Surrogate-model predictions

| compound | theory | remark | work of separation [J/m²] |
|---|---|---|---|
| film of monoclinic Cu2GeS3(010) on cubic BaSnO3(110) | surrogate r2SCAN+rVV10 | - | 1.2 |
| Ga(010)/YSi(111) | surrogate r2SCAN+rVV10 | this method has passed no lab check, and failed one on pairs that react | 1.8 |
| film of cubic Laves phase ZrW2(100) on hexagonal NdGa2(10-12) | surrogate r2SCAN+rVV10 | - | 3.6 |
| film of tetragonal Mo2B(001) on tetragonal CaHCl(001) | surrogate r2SCAN+rVV10 | this method failed a lab check: work of separation | 0.6 |
| Rh(001) on PbO(001) (litharge structure) | surrogate r2SCAN+rVV10 | this method failed a lab check: a work of adhesion's change between two substrates | 1.4 |
| I4/mcm Ta2Si(112) on R-3c AlF3(10-11) | surrogate r2SCAN+rVV10 | this method failed a lab check: work of separation | 1.6 |
| film of tetragonal NbP(001) on tetragonal AlInAs2(100) [zincblende (110)] | surrogate r2SCAN+rVV10 | this method failed a lab check: work of separation | 2.7 |
| Pnma MoGe2(101) on Fd-3m LaRu2(100) | surrogate r2SCAN+rVV10 | - | 3.3 |
| film of cubic HfRu(110) on cubic Mo3Ge(110) | surrogate r2SCAN+rVV10 | - | 4.4 |
| Al(001)/quartz-structured GeO2(0001) | surrogate r2SCAN+rVV10 | this method failed a lab check: a work of adhesion's change between two substrates | 0.3 |
| R-3 BaSnF6(01-12) on Pnma Ca2Si(001) | surrogate r2SCAN+rVV10 | - | 1.4 |
| film of hexagonal TaB2(10-11) on tetragonal Ba2SnO4(001) | surrogate r2SCAN+rVV10 | this method failed a lab check: work of separation | 0.6 |